# Neural-network predictions for known or invented materials

Compound; Space group; Functional; C_abs/V of a small sphere in water (700–1350 nm) [μm²/μm³]
Zr2Pd9Sn; P4/mmm; ML-r²SCAN; 2.55
Bi3Rh2O7; I4/mmm; ML-r²SCAN; 11.4
Ba2Zn3SbGe4; P-4m2; ML-r²SCAN; 5.09
Ti6AuAl; I4/mmm; ML-r²SCAN; 4.45
Mg5Nb3C8; R-3m; ML-r²SCAN; 7.81
GdPt2O4; Fd-3m; ML-r2SCAN+U; 15.2
LaFeBi; C2/m; ML-r2SCAN+rVV10; 4.83
Sc2GaSi2Ir7; Immm; ML-r²SCAN; 4.49
NbPt2; I4/mmm; ML-r²SCAN; 4.19
Mg2VTa3; Cmmm; ML-r²SCAN; 3.87
Hg2Au; I4/mcm; ML-r²SCAN; 4.63
Ba12La10Mn5Nb2Sn4; Cmce; ML-r2SCAN+rVV10; 5.96
Ca2Cu7Ge12; P-3; ML-r²SCAN; 3.23
La2AlSb; Amm2; ML-r2SCAN+rVV10; 5.94
Ag2PdGaMn6; R-3m; ML-r²SCAN; 5.35
GaTa3; P2/m; ML-r²SCAN; 4.28